Estimated by a model fitted to DFT

{"formula": "monoclinic hafnia", "sg": "P21/c", "case": "Ti interstitial migration, 1+ charge state", "xc": "estimated hybrid DFT (HSE06)", "migration barrier [eV]": 2.83}
{"formula": "4H-silicon carbide", "sg": "P63mc", "case": "Mg interstitial migration, 2+ charge state", "xc": "ML-predicted DFT (r2SCAN)", "migration barrier [eV]": 2.21}